Values estimated by a neural network for materials that may not exist (not simulated directly):

Calculations on the dilute limit of Mn doping in Ce (C2/m) with ML-r²SCAN+rVV10 yield a heat of solution ΔH<sub>sol</sub> from the pure element of 0.61 eV.
With ML-DFT (r2SCAN), we obtain for Li6 Lu1 O12 Rb1 S2 (P312) a predicted E<sub>g</sub> of 5.19 eV.
With ML-DFT (r2SCAN), we obtain for amorphous Al<sub>2</sub>O<sub>3</sub> with a SiCd metal gate (remark: a learned potential made the glass) a work per unit area to separate the interface without relaxation of 0.88 J/m2.
With ML-DFT (r2SCAN), we obtain for O3 Sb2 (Pbcn) (remark: without LO-TO splitting) a highest-frequency Γ mode without LO–TO splitting of 733 1/cm.
With ML-r²SCAN+rVV10, we obtain for the dilute limit of Fe doping in C (P6<sub>3</sub>/mmc) a heat of solution ΔH<sub>sol</sub> from the pure element of 5.31 eV.
With ML-r²SCAN+U, with HSE06's ε∞, we obtain for Ni15 O28 (P-1) a static dielectric constant κ of 10.8.
With ML-r²SCAN+rVV10 with HSE06 band edges, we obtain for the rhombohedral LiPb (10-11)/hexagonal Si<sub>3</sub>N<sub>4</sub> (10-10) contact, fit 3 (remark: this method failed a lab check) an n-type SBH of 3.47 eV.
With ML-r²SCAN+rVV10 with HSE06 band edges, we obtain for TiAl (101) on AlN (11−20) an n-type SBH of 2.57 eV.
Calculations on Al2 Ir1 Sr1(110) (Fm-3m) with ML-DFT (r2SCAN) yield a γ<sub>surf</sub> of 0.69 J/m2.
With ML-r²SCAN+rVV10, we obtain for the dilute limit of Cr doping in Sb (R-3m) a heat of solution ΔH<sub>sol</sub> from the pure element of 1.01 eV.
With ML-r²SCAN+rVV10 with HSE06 band edges, we obtain for Ta (110) on LiGaO<sub>2</sub> (010) an n-type SBH of 0.88 eV.
With ML-r²SCAN+rVV10, we obtain for K4 Nd1 O8 Pu3 (R-3m) an electron band mass of 4.9 mₑ.
With ML-DFT (r2SCAN), we obtain for Rh1 Ru1 Ti2(100) (Fm-3m) a hydrogen adsorption energy calculated with the r²SCAN functional of -0.85 eV.
With ML-DFT (r2SCAN), we obtain for amorphous Fe<sub>0.72</sub>Zr<sub>0.13</sub>Mo<sub>0.09</sub>Ga<sub>0.06</sub> (remark: a learned potential made the glass; the modulus is about 15% above a fully relaxed glass's) a Young's modulus E of 125 GPa.
With ML-hybrid DFT (HSE06), we obtain for Sb<sub>Al</sub> in Al1 In4 Sb5 (R3m) (remark: further charges may be stable) a (1+/0) level relative to the valence band maximum of 0.48 eV.
Calculations on the junction between CdSe<sub>0.6875</sub>S<sub>0.3125</sub> and Al<sub>0.4375</sub>In<sub>0.5625</sub>As, pseudomorphic on InP(001) with ML-HSE06 with spin–orbit coupling (remark: this method failed a lab check) yield a valence band offset of CdS<sub>0.3125</sub>Se<sub>0.6875</sub> with respect to In<sub>0.5625</sub>Al<sub>0.4375</sub>As of -0.69 eV.
Calculations on Ag5 As1 Se4 (P1) with ML-r²SCAN+rVV10 yield a predicted E<sub>g</sub> of 0.74 eV.
Calculations on antifluorite Mg<sub>2</sub>C(221) (from the bulk band edges) with ML-DFT (r2SCAN) yield a VBM depth below vacuum of 3.48 eV.
With ML-r²SCAN+U+rVV10, we obtain for Cl11 Fe1 Tl3 V3 (P-1) an electron band mass of 15.0 mₑ.
With ML-DFT (r2SCAN), we obtain for Rb2NaPO4 (Cmc21) a static dielectric constant κ of 6.43.
Calculations on 4H-SiC (000-1) with an IrGe overlayer with ML-DFT (r2SCAN) yield a γ<sub>int</sub> of 1.24 J/m2.
Calculations on InGaAs<sub>2</sub> covered by amorphous Hf<sub>0.7</sub>Ga<sub>0.3</sub>O<sub>1.85</sub> with ML-r²SCAN with hybrid band edges (remark: a learned potential made the glass; this method failed a lab check) yield a conduction band offset of Hf<sub>0.7</sub>Ga<sub>0.3</sub>O<sub>1.85</sub> with respect to InGaAs<sub>2</sub> of 2.52 eV.
With ML-DFT (r2SCAN), we obtain for LaPaO4 (I-4) a predicted E<sub>g</sub> of 3.31 eV.
Calculations on Al1 As1 Te1 Zn1 (P1) with ML-DFT (r2SCAN) yield an electronic contribution to the dielectric constant from r2SCAN of 8.3.